Cs2WOF5 (I4mm) was studied in ML-r2SCAN+U, where its m_h equals 37 mₑ.
monoclinic Na₂HfO₃ (P2₁/m, monoclinic) was studied in ML-HSE06 with spin-orbit coupling where it matters, averaged at 300 K, over all directions, where its average effective mass of holes with the HSE06 hybrid functional equals 3.0 mₑ.
Within ML-r2SCAN+rVV10, (NH3)2·H2O (P21/c) is found to have a m_h of 7 mₑ.
Within ML-r2SCAN+rVV10, triclinic C₃H₇PdN₂O₂S (P1̄, triclinic) is found to have a m_h of 7 mₑ.
Sr2ZnRuO5 (Cmc21) was studied in ML-r²SCAN, where its m_h equals 4 mₑ.
Within ML-r2SCAN+U, monoclinic ScO(SO₄) (C2/c, monoclinic) is found to have a m_h of 6 mₑ.
trigonal Ni₄Re₂O₁₁ (P321, trigonal) was studied in ML-r2SCAN+U, where its m_h equals 7 mₑ.
Within ML-r²SCAN, orthorhombic Cs₆Sr₃BeC₆O₁₉ (Pna2₁, orthorhombic) is found to have a m_h of 22 mₑ.
rhombohedral TbPdF₆ (R3̄, rhombohedral) was studied in ML-r²SCAN, where its m_h equals 12 mₑ.
monoclinic CaGa₂I₈ (C2/m, monoclinic) was studied in ML-r2SCAN+rVV10, where its m_h equals 2.0 mₑ.
Within ML-r2SCAN+rVV10, orthorhombic Na₃Li₃Nb₂Se₈ (Pnma, orthorhombic) is found to have a m_h of 2.2 mₑ.
Within ML-r²SCAN, C14H21NO2S (P1) is found to have a m_h of 13 mₑ.
monoclinic C₁₇H₁₁ClO₂ (P2₁, monoclinic) was studied in ML-r2SCAN+rVV10, where its m_h equals 8 mₑ.
Within ML-r²SCAN, hexagonal Cu₆Se₂S₄O₂₁ (P6₃/m, hexagonal) is found to have a m_h of 13 mₑ.
triclinic RbVSiS₅ (P1̄, triclinic) was studied in ML-r²SCAN, where its m_h equals 2.1 mₑ.
Within ML-r2SCAN+rVV10, As2SeO2 (C2) is found to have a m_h of 1.1 mₑ.
trigonal Ni₆Ga₂O₉ (P3̄1m, trigonal) was studied in ML-HSE, where its m_h equals 2.5 mₑ.
monoclinic Li₂CoI₄ (P2₁/m, monoclinic) was studied in ML-r2SCAN+U+rVV10, where its m_h equals 1.8 mₑ.
Within ML-r2SCAN+rVV10, orthorhombic CsSm₂Ag₃Te₅ (Cmcm, orthorhombic) is found to have a m_h of 0.4 mₑ.
BaCdP2O7 (P-1) was studied in ML-r²SCAN, where its m_h equals 7 mₑ.
Within ML-r2SCAN+rVV10, rhombohedral Ge₈Te₇S (R3m, rhombohedral) is found to have a m_h of 0.21 mₑ.
KAgNa4Sb2 (Pmm2) was studied in ML-r2SCAN+rVV10, where its m_h equals 0.7 mₑ.
Within ML-r2SCAN+U+rVV10, cubic Cs₂KMoCl₆ (Fm3̄m, cubic) is found to have a m_h of 4 mₑ.
Within ML-r²SCAN, Pr6Be2Si4C3N6O16 (P-1) is found to have a m_h of 5 mₑ.
Within ML-r²SCAN, KTlNd2Mo4O16 (C2/c) is found to have a m_h of 4 mₑ.
Mg2Ti2AlCrO10 (C2/c) was studied in ML-r2SCAN+U, where its m_h equals 4 mₑ.
triclinic Co₆H₁₅C₆SN₃ (P1̄, triclinic) was studied in ML-r2SCAN+rVV10, where its m_h equals 9 mₑ.
Ni16Si7PoO32 (R3m) was studied in ML-r2SCAN+U, where its m_h equals 7 mₑ.
Within ML-r²SCAN, rhombohedral CsNa(BH₄)₂ (R3̄m, rhombohedral) is found to have a m_h of 4 mₑ.
monoclinic Ac₂Sr₃S₆ (C2/m, monoclinic) was studied in ML-r²SCAN, where its m_h equals 1.4 mₑ.
Na2Co(NO3)4 (P21/c) was studied in ML-r²SCAN, where its m_h equals 17 mₑ.
Within ML-r2SCAN+rVV10, monoclinic Sr₃AsICl₂ (Pm, monoclinic) is found to have a m_h of 1.1 mₑ.